Machine-learning estimates, not calculations

BaNbO$_3$(100)/LaOCl(001) interface by ML-predicted r²SCAN+rVV10 (remark: this method failed a lab check: work of separation) => work of separation W$_{sep}$ 1 J m⁻²
I41/amd Mo2N(001) on F-43m YNiSb(110) by ML-predicted r²SCAN+rVV10 (remark: this method failed a lab check: work of separation) => work of separation W$_{sep}$ 2.4 J m⁻²
Ni$_3$C(11-23)/LaRh$_2$(100) interface by ML-predicted r²SCAN+rVV10 => work of separation W$_{sep}$ 3.5 J m⁻²
SrCN$_2$(01-12)/CdP$_2$(100) interface by ML-predicted r²SCAN+rVV10 => work of separation W$_{sep}$ 0.8 J m⁻²
Al(001) bonded to Si$_3$N$_4$(10−10) (α-silicon nitride structure) by ML-predicted r²SCAN+rVV10 (remark: this method failed its lab check) => work of separation W$_{sep}$ 2.7 J m⁻²
Mn$_2$Au(110)/Y$_5$Si$_3$(0001) interface by ML-predicted r²SCAN+rVV10 => work of separation W$_{sep}$ 2.4 J m⁻²
P63/mmc V2GaC(0001) on I-42d CuInS2(110) by ML-predicted r²SCAN+rVV10 (remark: this method failed a lab check: work of separation) => work of separation W$_{sep}$ 3.1 J m⁻²
In(001)/YPtSb(100) interface by ML-predicted r²SCAN+rVV10 (remark: this method failed a lab check: work of separation) => work of separation W$_{sep}$ 1.6 J m⁻²
ScS(100)/Ge$_2$Sb$_2$Te$_5$(0001) interface by ML-predicted r²SCAN+rVV10 (remark: this method failed a lab check: work of separation) => work of separation W$_{sep}$ 0.7 J m⁻²
MgS(100)/Rb$_2$TeCl$_6$(100) interface by ML-predicted r²SCAN+rVV10 => work of separation W$_{sep}$ 0.2 J m⁻²
Zr$_5$Ge$_3$(10-10)/RuAl(110) interface by ML-predicted r²SCAN+rVV10 => work of separation W$_{sep}$ 4 J m⁻²
LaPt$_2$(111)/BaMoO$_3$(100) interface by ML-predicted r²SCAN+rVV10 => work of separation W$_{sep}$ 3 J m⁻²
P-3m1 AgScSe2(0001) on Fm-3m Li2Te(111) by ML-predicted r²SCAN+rVV10 => work of separation W$_{sep}$ 0.9 J m⁻²
Zr$_2$Ni(110)/Cd(0001) interface by ML-predicted r²SCAN+rVV10 => work of separation W$_{sep}$ 2.4 J m⁻²
W$_5$Si$_3$(110)/NbTe$_4$(110) interface by ML-predicted r²SCAN+rVV10 => work of separation W$_{sep}$ 2 J m⁻²
BaMg$_2$Sb$_2$(0001)/rhombohedral Ga$_2$O$_3$(0001) interface by ML-predicted r²SCAN+rVV10 => work of separation W$_{sep}$ 2.4 J m⁻²
Pm-3n Mo3Ge(110) on P-4m2 InGaAs2(100) [zincblende (110)] by ML-predicted r²SCAN+rVV10 (remark: this method failed a lab check: work of separation) => work of separation W$_{sep}$ 3 J m⁻²
Co$_2$FeAl(110)/MoB$_2$(10-14) interface by ML-predicted r²SCAN+rVV10 => work of separation W$_{sep}$ 3.6 J m⁻²
Pb$_2$ZrTiO$_6$(110) [perovskite (100)]/LuNbO$_4$(010) interface by ML-predicted r²SCAN+rVV10 => work of separation W$_{sep}$ 1 J m⁻²
Pm-3m PrMg(100) on Pm-3m TaIr3(111) by ML-predicted r²SCAN+rVV10 => work of separation W$_{sep}$ 3.5 J m⁻²
TlBr(100)/CaHI(001) interface by ML-predicted r²SCAN+rVV10 => work of separation W$_{sep}$ 0.2 J m⁻²
NiAl(110) bonded to TiAl-terminated Ti$_3$AlC(111) (antiperovskite structure) by ML-predicted r²SCAN+rVV10 (remark: this method has passed no lab check, and failed one on pairs that react) => work of separation W$_{sep}$ 3.7 J m⁻²
Fm-3m NdSe(100) on Fm-3m PbTe(100) by ML-predicted r²SCAN+rVV10 (remark: this method failed a lab check: work of separation) => work of separation W$_{sep}$ 0.7 J m⁻²
ScB$_2$(10-11)/NbSi$_2$(10-10) interface by ML-predicted r²SCAN+rVV10 => work of separation W$_{sep}$ 2.8 J m⁻²